Estimates for ideal, clean interfaces

With surrogate r²SCAN+rVV10, we obtain for trigonal Sc2C (0001)/scheelite-type CaZnF4 (101) (remark: this method failed a lab check: work of separation) a work of separation of 3 J/m2.
Calculations on hexagonal Hf (0001)/bcc W (110) with surrogate r²SCAN+rVV10 yield a work of separation of 5 J/m2.
With surrogate r²SCAN+rVV10, we obtain for L12 NbRh3 (100)/L12 ScRh3 (111) a work of separation of 4.8 J/m2.
Calculations on hexagonal FeSn (0001)/cubic Si (100) with surrogate r²SCAN+rVV10 (remark: this method failed a lab check: work of separation) yield a work of separation of 2.8 J/m2.